Surrogate-model predictions

We ran surrogate r2SCAN+rVV10 on PtIn2(111) covered by TiSi2(021) (Cmcm) and found that its W_sep is 1.82 J/m².
When the SrMoO4(001)/Ir(001) interface is calculated with surrogate r2SCAN+rVV10 (remark: this method failed a lab check: a work of adhesion's change between two substrates), the W_sep is 0.94 J/m².
We ran surrogate r2SCAN+rVV10 on R-3m GeSb2Te4(0001) on R-3c Ga2O3(01-12) and found that its W_sep is 0.41 J/m².
When ZrSe3(001) covered by Ag2O(110) is calculated with surrogate r2SCAN+rVV10, the W_sep is 0.77 J/m².
We ran surrogate r2SCAN+rVV10 on KH(100) covered by ScAl3(100) (remark: this method failed a lab check: work of separation) and found that its W_sep is 0.64 J/m².
We ran surrogate r2SCAN+rVV10 on WSi2(110) covered by ZrTe5(010) and found that its W_sep is 0.93 J/m².
We ran surrogate r2SCAN+rVV10 on P6/mmm YB2(10-11) on Fdd2 PtF4(010) (remark: this method failed a lab check: work of separation) and found that its W_sep is 5.39 J/m².
When V3B2(100) covered by TiAl3(001) is calculated with surrogate r2SCAN+rVV10, the W_sep is 4.62 J/m².
We ran surrogate r2SCAN+rVV10 on Cu2ZnGeSe4(101) covered by Sr2NI(0001) and found that its W_sep is 0.42 J/m².
When ScB12(100) covered by Cu(110) is calculated with surrogate r2SCAN+rVV10, the W_sep is 3.28 J/m².
We ran surrogate r2SCAN+rVV10 on AlF3(11-20) covered by rhombohedral MoS2(0001) and found that its W_sep is 0.23 J/m².
We ran surrogate r2SCAN+rVV10 on RuB2(100) covered by ZrPtGe(001) and found that its W_sep is 3.55 J/m².
When AlF3(11-20) covered by Ti3AlC(100) is calculated with surrogate r2SCAN+rVV10 (remark: this method failed a lab check: work of separation), the W_sep is 0.98 J/m².
When Fm-3m CeO2(111) on F-43m BP(111)B is calculated with surrogate r2SCAN+rVV10, the W_sep is 1.19 J/m².
We ran surrogate r2SCAN+rVV10 on Sr2Ta2O7(010) covered by LaGaO3(001) and found that its W_sep is 1.2 J/m².
When Pm-3m ScPt(111) on Pm-3m VIr3(111) is calculated with surrogate r2SCAN+rVV10, the W_sep is 3.78 J/m².
We ran surrogate r2SCAN+rVV10 on Pm-3m BaZrO3(110) on I4/mmm KrF2(112) and found that its W_sep is 2.22 J/m².
We ran surrogate r2SCAN+rVV10 on La2O2S(0001) covered by Ac2O3(0001) and found that its W_sep is 2.02 J/m².
When Cu3Sn(001) covered by Ni(100) is calculated with surrogate r2SCAN+rVV10, the W_sep is 3.13 J/m².
When the Ti-terminated CaTiO3(010)/Pd(001) interface is calculated with surrogate r2SCAN+rVV10 (remark: this method failed a lab check: a work of adhesion's change between two substrates), the W_sep is 1.45 J/m².
When BaHI(001) covered by CdAs2O6(10-10) is calculated with surrogate r2SCAN+rVV10, the W_sep is 0.54 J/m².
We ran surrogate r2SCAN+rVV10 on Fe2O3(10-11) covered by Li(100) (remark: this method failed a lab check: work of separation) and found that its W_sep is 3.34 J/m².
We ran surrogate r2SCAN+rVV10 on I4/m Ti4O5(101) on Fm-3m PrH2(111) and found that its W_sep is 2.33 J/m².
We ran surrogate r2SCAN+rVV10 on Pt2Ge(10-10) covered by YIr2(100) and found that its W_sep is 3.58 J/m².